Estimates for ideal, clean interfaces

I4/mcm CoSn2(110) on P63/mmc Os(10-11); ML-predicted r²SCAN+rVV10; interface separation energy 3.9 J/m²
RbYS₂(101̄4)/BaTe₃(101) interface; ML-predicted r²SCAN+rVV10; interface separation energy 0.5 J/m²
P63/mmc PdTe(10-10) on Fddd TiSi2(010); ML-predicted r²SCAN+rVV10; interface separation energy 2.1 J/m²
Fm-3m NaCl(100) on F-43m CuCl(100); ML-predicted r²SCAN+rVV10; interface separation energy 0.4 J/m²
NiSb(101̄0)/TiSi(210) interface; ML-predicted r²SCAN+rVV10; interface separation energy 1.6 J/m²
Ca(111) on CuAl2-type Ta₂B(101); ML-predicted r²SCAN+rVV10 (remark: this method has passed no lab check, and failed one on pairs that react); work of interfacial separation per unit area 2.3 J/m²
Fm-3m YP(100) on P4132 Ta3Al2C(110); ML-predicted r²SCAN+rVV10; interface separation energy 2.1 J/m²
NdGaO₃(110)/WS₂(0001) interface; ML-predicted r²SCAN+rVV10; interface separation energy 0.4 J/m²
Pm-3m TbMg(110) on Cmcm ScGe(001); ML-predicted r²SCAN+rVV10; interface separation energy 1.9 J/m²
KNbO₃(100)/Pb₂ZrTiO₆(110) [perovskite (100)] interface; ML-predicted r²SCAN+rVV10; interface separation energy 1.2 J/m²
NbAs₂(201̄)/Y₄C₅(010) interface; ML-predicted r²SCAN+rVV10; interface separation energy 2.3 J/m²
Mg₂Si(110)/Cu₃TaS₄(110) interface; ML-predicted r²SCAN+rVV10; interface separation energy 1 J/m²